Values estimated by a neural network for possibly hypothetical materials:

an ML model of a dielectric-dependent hybrid+SOC gives β-Al1.25In0.5Ga0.25O3/β-Al1.5In0.5O3 on β-Al0.75Ga1.25O3(010) (remark: this method failed a lab check) a barrier height for holes going from β-Al1.25In0.5Ga0.25O3 to β-Al1.5In0.5O3 of 0.11 eV. an ML model of a dielectric-dependent hybrid+SOC predicts that β-AlGaO3/β-Al0.75Ga1.25O3 on β-Al0.25In0.25Ga1.5O3(010) (remark: this method failed a lab check) has a barrier height for holes going from β-AlGaO3 to β-Al0.75Ga1.25O3 of -0.03 eV.